# Properties predicted by machine learning for materials that may not exist

When amorphous Sn62In20Zr18 oxide is calculated with ML-r2SCAN (remark: a learned potential made the glass), the static dielectric constant is 16.1.

We ran ML-r2SCAN on AlYNaOx glass (Al:Y:Na = 64:25:11) (remark: a learned potential made the glass) and found that its static dielectric constant is 10.6.

We ran ML-r2SCAN on TiHfBiWOx glass (Ti:Hf:Bi:W = 51:34:10:5) (remark: a learned potential made the glass) and found that its static dielectric constant is 24.6.

We ran ML-r2SCAN on SiPCaOx glass (Si:P:Ca = 63:22:15) (remark: a learned potential made the glass) and found that its static dielectric constant is 5.06.

When amorphous Sb29Ga19Te45Se7 is calculated with ML-r2SCAN (remark: a learned potential made the glass), the static dielectric constant is 29.4.

We ran ML-r2SCAN on Ga–Ge–P glass (59 at.% Ga, 17 at.% Ge and 24 at.% P) (remark: a learned potential made the glass) and found that its static dielectric constant is 19.0.

When B-Al-O-N glass (cation ratio B:Al = 67:33, N/(N+O) = 0.16) is calculated with ML-r2SCAN (remark: a learned potential made the glass), the static dielectric constant is 5.30.

When Si-Ba-O-N glass (cation ratio Si:Ba = 87:13, N/(N+O) = 0.48) is calculated with ML-r2SCAN (remark: a learned potential made the glass), the static dielectric constant is 7.8.